TiO(SO3) in R-3m | ML-HSE06 | predicted band gap: 2.97 eV
NaLuO₂ in R3̄m, No. 166 | ML-evGW0 | predicted band gap: 6.99 eV
Y₃Si₂O₈Cl in Pnma, No. 62 | ML-HSE06 with spin-orbit coupling | predicted band gap: 6.42 eV
Ge₃H₁₄N₂O₁₁S₂U in P2/c, No. 13 | ML-HSE06 | predicted band gap: 4.00 eV
Al₅In₂Ga₇Sb₁₄ in P1̄, No. 2 | ML-HSE06 | predicted band gap: 1.03 eV
Hf₁₅SnO₃₂ in P1, No. 1 | ML-G0W0 with spin-orbit coupling | predicted band gap: 5.98 eV
C₇H₆PNO₅ in P1̄, No. 2 | ML-HSE06 | predicted band gap: 3.93 eV
Rb2VSe2S in C2/m | ML-HSE06 | predicted band gap: 2.12 eV
Cs₃Co₂MnCl₉ in P1, No. 1 | ML-HSE06+D3 | predicted band gap: 3.81 eV
C₁₀H₁₀F₄N₃NbO in Cc, No. 9 | ML-HSE06 | predicted band gap: 3.68 eV
ReGa₁₅C₈ in P3m1, No. 156 | ML-HSE06 | predicted band gap: 0.00 eV
Ca₄PoSe₃ in R3̄m, No. 166 | ML-HSE06+D3 | predicted band gap: 1.64 eV